| formula | symmetry | method | remark | result |
|---|---|---|---|---|
| P<sub>4</sub>Se<sub>3</sub>Te<sub>6</sub> (120) surface | No. 11 | ML-r2SCAN+D4 | - | specific surface energy 0.16 J/m2 |
| dicalcium nitride/AlGaN<sub>2</sub>(0001) stack | - | ML-r2SCAN with HSE06 band edges | this method failed a lab check | electron barrier height 0.96 eV |
| Cr(110) on PbWO4(101) (scheelite structure) | - | ML-r2SCAN+rVV10 with HSE06 band edges | - | electron barrier height 1.27 eV |
| ScPdSb (110) surface | No. 216 | ML-r2SCAN+rVV10 | - | specific surface energy 1.50 J/m2 |